Predictions of a model fitted to DFT (not simulated directly):

We ran ML-r2SCAN on lanthanum arsenate (LaAsO4) (I4_1/a, No. 88) and found that its density of states effective mass for electrons is 1.23 m₀.
When Sr2LaFe2GaO7 (Cc, No. 9) is calculated with ML-r2SCAN+U, the density of states effective mass for electrons is 0.60 m₀.
We ran ML-r2SCAN+rVV10 on C4H12BKO12Sr (P1, No. 1) and found that its density of states effective mass for electrons is 6.3 m₀.
When SrAl4O7 (Pmn21) is calculated with ML-r2SCAN, the density of states effective mass for electrons is 0.44 m₀.
We ran ML-r2SCAN+rVV10 on NaMg3IrSe4O (P-1, No. 2) and found that its density of states effective mass for electrons is 1.44 m₀.
When C7H6ClFNb2Te (P-1) is calculated with ML-r2SCAN+rVV10, the density of states effective mass for electrons is 6.1 m₀.
We ran ML-r2SCAN+rVV10 on Si2O3Se (C2, No. 5) and found that its density of states effective mass for electrons is 0.64 m₀.
When Cs2Pd(NO2)2Br2 (P-1, No. 2) is calculated with ML-r2SCAN, the density of states effective mass for electrons is 4.9 m₀.
When potassium hexachlororhenate (K2ReCl6) (C222, No. 21) is calculated with ML-r2SCAN, the density of states effective mass for electrons is 4.6 m₀.
When BaSrAlSbO6 (R3, No. 146) is calculated with ML-r2SCAN, the density of states effective mass for electrons is 0.35 m₀.
When FrPbAuF6 (P312, No. 149) is calculated with ML-r2SCAN, the density of states effective mass for electrons is 5.1 m₀.
When CsK3Cu2P2 (Pm, No. 6) is calculated with ML-r2SCAN+rVV10, the density of states effective mass for electrons is 0.50 m₀.